Approximate values: calculated results with some random noise added.

Going by approximate r2SCAN+rVV10 with HSE06 band edges, the electron barrier height for the Mo(110)/h-BN monolayer contact should be 1.64 eV.
For reference, the approximate r2SCAN with HSE06 band edges electron barrier height for VPd2 on top of c-BN(001) (remark: this method failed its lab check) is about 3.0 eV.
System: Fm-3m Ni(100) on Fm-3m LiF(100) (remark: this method failed a lab check: a barrier's change between two metals on one substrate); functional: approximate r2SCAN+rVV10 with HSE06 band edges; electron barrier height: 5.78 eV.
Note on Zr3Cu4Si2 on top of Si(111) (remark: this method failed its lab check): electron barrier height with approximate r2SCAN with HSE06 band edges is 0.17 eV.
With exchange and correlation described by approximate r2SCAN with hybrid band edges, the conduction band offset (barrier for electrons) for amorphous Sc0.8Ba0.2O1.4 on GaN (remark: a learned potential made the glass; this method failed a lab check: barrier for electrons) is 1.7 eV.
We consider Pnma ZrPtGe(001) on Pmn21 Cu2CdSiSe4(010) (remark: this method failed a lab check: a barrier's change between two metals on one substrate), for which the approximate r2SCAN+rVV10 with HSE06 band edges electron barrier height is about 0.51 eV.
Property: electron barrier height; system: YH2 on top of 4H-SiC(000-1) (remark: this method failed its lab check); approximate r2SCAN with HSE06 band edges value: 1.71 eV.
For a system consisting of rhombohedral Bi2Se3(0001) with a hexagonal Sc5Ge3(0001) overlayer (remark: this method failed a lab check: a barrier's change between two metals on one substrate), the approximate r2SCAN+rVV10 with HSE06 band edges electron barrier height is about -1.17 eV.
Entry for TiNi on GaP(110) (remark: this method failed its lab check): approximate r2SCAN with HSE06 band edges electron barrier height = 0.4 eV.
Method: approximate r2SCAN with HSE06 band edges; property: electron barrier height; structure: C49-TiSi2 on top of CdS(0001) (remark: this method failed a lab check: a barrier's change between two contacts on one III–V crystal; this method failed a lab check: a barrier's change between two nitrides or other such compounds on Si or Ge); value: -0.09 eV.
